compound & space group & case & functional & activation energy for migration [eV] \\
\hline
orthorhombic Ba2Ta2TeO10 & Pbca & diffusion of interstitial barium, ion charge: 2, path: the easiest & ML-r²SCAN on a learned potential's paths & 1.49 \\
ScNbO4 & C2/c & Sc migration by the vacancy mechanism, charge: 3, path: the easiest & ML-HSE06 on a learned potential's paths & 2.48 \\
cubic Ga3Te4 & Fd-3m & tellurium vacancy diffusion, path: the easiest & ML-r²SCAN on a learned potential's paths & 0.92 \\
monoclinic CaSc4O7 & C2/c & calcium vacancy diffusion, ion charge: 2, path: the easiest & ML-r²SCAN on a learned potential's paths & 2.32 \\
cubic Mg30HgZnSe32 & Pm-3m & diffusion of interstitial magnesium, ion charge: 1, path: the easiest & ML-HSE06 on a learned potential's paths & 0.83 \\
Mg4TeSe3 & P-43m & Se migration by the interstitial mechanism, path: the easiest & ML-r²SCAN+rVV10 on a learned potential's paths & 0.58 \\
rhombohedral Ce6SiO12 & R-3 & diffusion of interstitial oxygen, path: the easiest & ML-r²SCAN on a learned potential's paths & 0.95 \\
tetragonal OsInGa2 & P4_2nm & diffusion of interstitial gallium, path: the easiest & ML-r²SCAN on a learned potential's paths & 0.71 \\
SrSO4 & I41/a & Sr migration by the interstitial mechanism, charge: 2, path: the easiest & ML-r²SCAN on a learned potential's paths & 1.15 \\
cubic LiSiB & F-43m & boron vacancy diffusion, path: the easiest & ML-HSE06 on a learned potential's paths & 2.78 \\
Ag3AsS4 & I-42m & Ag migration by the vacancy mechanism, charge: 1, path: the easiest & ML-r²SCAN on a learned potential's paths & 0.34 \\
hexagonal Cu2Tc7Ru7 & P-6m2 & ruthenium vacancy diffusion, path: the easiest & ML-r²SCAN on a learned potential's paths & 2.16 \\